formula, symmetry, theory, lowest plasma frequency [eV]
Ba2Pt4In3Sb, P-4m2, ML-r2SCAN meta-GGA, 2.02
orthorhombic NiPdHf4, "Fdd2, no. 43", ML-r²SCAN+rVV10, 2.14
monoclinic Sr2La5CrIn7Ge, "C2/c, no. 15", ML-r2SCAN meta-GGA, 1.17
tetragonal V2Sn2Bi, "P4/mbm, no. 127", ML-r²SCAN+rVV10, 1.89
monoclinic ZrTiSn2, "P2_1, no. 4", ML-r2SCAN meta-GGA, 2.69
orthorhombic SmPd2Zn, "Pnma, no. 62", ML-r2SCAN meta-GGA, 3.09
orthorhombic CaIr6In6, "Immm, no. 71", ML-r2SCAN meta-GGA, 2.56
tetragonal TiRu7, "P4/mmm, no. 123", ML-r2SCAN meta-GGA, 5.12
BaMg2Al6, Immm, ML-r2SCAN meta-GGA, 3.11
orthorhombic BaScGa2Sn, "Imm2, no. 44", ML-r2SCAN meta-GGA, 2.13
tetragonal LaMgGe8Pd6, "I4/mmm, no. 139", ML-r2SCAN meta-GGA, 2.64
tetragonal MnPt5Al4, "P4/mmm, no. 123", ML-r2SCAN meta-GGA, 4.45
tetragonal Cu2RuSe4, "P-42m, no. 111", ML-r²SCAN+rVV10, 1.27
TiMo8, I4/mmm, ML-r2SCAN meta-GGA, 6.16
hexagonal La3Zr3MnBi2, "P-62m, no. 189", ML-r2SCAN meta-GGA, 1.28
rhombohedral Mg12Ba6Al, "R-3, no. 148", ML-r2SCAN meta-GGA, 1.98